Estimated by a model fitted to DFT

NbP(001) on YNi$_{2}$(111) by ML-estimated r2SCAN+rVV10 => ideal work of separation (W$_{sep}$) 3.26 J/m2
Cu(111) on Ca$_{2}$Si(100) by ML-estimated r2SCAN+rVV10 (remark: this method failed a lab check: work of separation) => ideal work of separation (W$_{sep}$) 1.44 J/m2
Ni(100) on CuAl$_{2}$(110) by ML-estimated r2SCAN+rVV10 => ideal work of separation (W$_{sep}$) 4.53 J/m2
NbPd$_{3}$(112) on Ta$_{2}$O$_{5}$(100) by ML-estimated r2SCAN+rVV10 (remark: this method failed a lab check: work of separation) => ideal work of separation (W$_{sep}$) 1.9 J/m2
TaC(100) on Mo(110) by ML-estimated r2SCAN+rVV10 => ideal work of separation (W$_{sep}$) 3.77 J/m2
K$_{2}$PtS$_{2}$(011) on ZnGeN$_{2}$(010) by ML-estimated r2SCAN+rVV10 => ideal work of separation (W$_{sep}$) 0.56 J/m2
TiN(001) in contact with polar orthorhombic hafnia-type ZrO$_{2}$(110) by ML-estimated r2SCAN+rVV10 (remark: this method failed a lab check: a work of adhesion's change between two substrates) => separation work 1.32 J/m2
PaN(100) on SrHfO$_{3}$(010) by ML-estimated r2SCAN+rVV10 (remark: this method failed a lab check: work of separation) => ideal work of separation (W$_{sep}$) 1.89 J/m2
BaSrTi$_{2}$O$_{6}$(100) [perovskite (110)] on perovskite CaSnO$_{3}$(001) by ML-estimated r2SCAN+rVV10 => ideal work of separation (W$_{sep}$) 2.75 J/m2
P-6m2 TaN(11-20) on R-3 MgPdF6(01-12) by ML-estimated r2SCAN+rVV10 (remark: this method failed a lab check: work of separation) => ideal work of separation (W$_{sep}$) 4.94 J/m2
P63/mmc Be(10-11) on I-42d CuAlSe2(103) by ML-estimated r2SCAN+rVV10 (remark: this method failed a lab check: work of separation) => ideal work of separation (W$_{sep}$) 1.31 J/m2
HoMg(100) on Gd$_{2}$BiO$_{2}$(101) by ML-estimated r2SCAN+rVV10 => ideal work of separation (W$_{sep}$) 2.45 J/m2
NiCl$_{2}$(0001) on BAs(111)B by ML-estimated r2SCAN+rVV10 => ideal work of separation (W$_{sep}$) 0.27 J/m2
P-3m1 ZrS2(0001) on R-3m YOF(0001) by ML-estimated r2SCAN+rVV10 => ideal work of separation (W$_{sep}$) 0.38 J/m2
TaSe$_{3}$(10-1) on Co$_{2}$FeAl(111) by ML-estimated r2SCAN+rVV10 => ideal work of separation (W$_{sep}$) 1.87 J/m2
Mo(110) in contact with N-terminated tungsten carbide-type TaN(0001) by ML-estimated r2SCAN+rVV10 (remark: this method has passed no lab check, and failed one on pairs that react) => separation work 5.69 J/m2
TlInSe$_{2}$(211) on AgIn$_{5}$Se$_{8}$(001) by ML-estimated r2SCAN+rVV10 => ideal work of separation (W$_{sep}$) 0.38 J/m2
ScNi$_{2}$(111) on HfSiS(001) by ML-estimated r2SCAN+rVV10 => ideal work of separation (W$_{sep}$) 1.89 J/m2
Ir$_{3}$Si$_{4}$(100) on Nb$_{5}$Te$_{4}$(110) by ML-estimated r2SCAN+rVV10 => ideal work of separation (W$_{sep}$) 1.36 J/m2
P63/mmc Tc(0001) on Pm-3m YbIn(110) by ML-estimated r2SCAN+rVV10 => ideal work of separation (W$_{sep}$) 3.08 J/m2
I4/mmm Pt2Si(101) on C2/c SrAl4O7(100) by ML-estimated r2SCAN+rVV10 (remark: this method failed a lab check: work of separation) => ideal work of separation (W$_{sep}$) 0.76 J/m2
MnIr(112) on Cu$_{2}$SiSe$_{3}$(010) by ML-estimated r2SCAN+rVV10 (remark: this method failed a lab check: work of separation) => ideal work of separation (W$_{sep}$) 2.39 J/m2
CuPd(110) on ZrSi(111) (FeB structure) by ML-estimated r2SCAN+rVV10 (remark: this method has passed no lab check, and failed one on pairs that react) => separation work 3.45 J/m2
P42/mnm IrO2(110) on Fm-3m TaC(100) by ML-estimated r2SCAN+rVV10 => ideal work of separation (W$_{sep}$) 2.94 J/m2
TiB$_{2}$(10-12) on Ti$_{3}$SiC$_{2}$(10-12) by ML-estimated r2SCAN+rVV10 => ideal work of separation (W$_{sep}$) 4.55 J/m2
Im-3m Mo(111) on Pm-3m TiRe(111) by ML-estimated r2SCAN+rVV10 => ideal work of separation (W$_{sep}$) 8.06 J/m2
Au(111) on MgTiO3(0001) (ilmenite structure) by ML-estimated r2SCAN+rVV10 (remark: this method failed a lab check: a work of adhesion's change between two substrates) => separation work 0.76 J/m2
P63/mmc Ru(10-10) on P4/mbm Nb3B2(111) by ML-estimated r2SCAN+rVV10 => ideal work of separation (W$_{sep}$) 5.96 J/m2
Pm-3n V3Si(111) on Fm-3m LaSb(100) by ML-estimated r2SCAN+rVV10 => ideal work of separation (W$_{sep}$) 2.11 J/m2
CoAl(110) in contact with Na$_{2}$O(110) by ML-estimated r2SCAN+rVV10 (remark: this method failed a lab check: a work of adhesion's change between two substrates) => separation work 1.27 J/m2
Pt(001) on BaF2(110) (fluorite structure) by ML-estimated r2SCAN+rVV10 (remark: this method failed a lab check: a work of adhesion's change between two substrates) => separation work 0.54 J/m2
Fd-3m LiZn(111) on Fm-3m Cs2ZrCl6(111) by ML-estimated r2SCAN+rVV10 (remark: this method failed a lab check: work of separation) => ideal work of separation (W$_{sep}$) 0.42 J/m2